All values below are estimates from a machine-learned model of what the named method would give, not calculations or measurements. Some random noise has been added.

Property: work of separation (relaxed separated slabs minus the joined interface, per unit area, with the impurity on its preferred side); system: the Sn(100)/Co-terminated CoSi(111) (FeSi type) interface after the addition of 3.8 O atoms per square nanometre (remark: this method has passed no lab check, and failed one on pairs that react); ML-estimated r²SCAN+rVV10 value: 1.68 J m-2.
[ML-estimated r²SCAN+rVV10] The work of separation (relaxed separated slabs minus the joined interface, per unit area, with the impurity on its preferred side) for TaN-terminated Ta2N(-12-11) (ε-Fe2N type) covered first with 2.9 atoms/nm² of Zr and then with Ag(111) (remark: this method has passed no lab check, and failed one on pairs that react) is about 2.7 J m-2.
The table lists the ML-estimated r2SCAN meta-GGA relaxed work of separation (impurity left on the energetically preferred surface) for the RuAl(110)-on-LaAlO3(10-14) (rhombohedral perovskite type) interface carrying a sheet density of 1.1e15 C atoms per cm² (remark: not checked against measurements) as about 0.6 J m-2.
In ML-estimated r2SCAN meta-GGA, the relaxed work of separation (cost per unit area of detaching the film, with the impurity on the more favourable face) associated with the Ru(0001)/Ta2C(01-12) (anti-CdI2 type) junction incorporating 3.3e14 atoms/cm² of F (remark: not checked against measurements) is about 2.5 J m-2.
Evaluating the relaxed separation energy per unit area for the Fe(110)/Al-terminated LiAlO2(101) (γ-LiAlO2 type) junction incorporating H at 8.4 atoms per nm² (remark: this method failed a lab check: a work of adhesion's change between two substrates) with ML-estimated r²SCAN+rVV10 gives about 1.36 J m-2.
The ML-estimated r2SCAN meta-GGA data give the work of separation for the In(101)/ZrO2(210) (polar orthorhombic hafnia structure) stack with 12.1 atoms/nm² of H between the layers (remark: not checked against measurements) as about 0.2 J m-2.
[ML-estimated r²SCAN+rVV10] The work of adhesion (energy per area to part the interface into relaxed surfaces, leaving the impurity where the energy is lower) for the Sn(100)/ZnAl2O4(001) (spinel type) junction incorporating a sheet density of 6.9e14 N atoms per cm² (remark: this method failed a lab check: a work of adhesion's change between two substrates) is 1.18 J m-2.
The ML-estimated r2SCAN meta-GGA number for the interfacial work of separation of WO3(010) (monoclinic tungsten trioxide type) coated with Re(0001), with an amount of S equivalent to 1/2 ML at the boundary (remark: not checked against measurements) is about 0.10 J m-2.
Next is the Pt(001)/O-terminated PdCoO2(0001) (delafossite type) boundary decorated with B impurities at 7.3e14 cm⁻² (remark: this method has passed no lab check, and failed one on pairs that react), where ML-estimated r²SCAN+rVV10 puts the relaxed separation work (lower of the values for leaving the impurity on the film or on the substrate) at 3.2 J m-2.
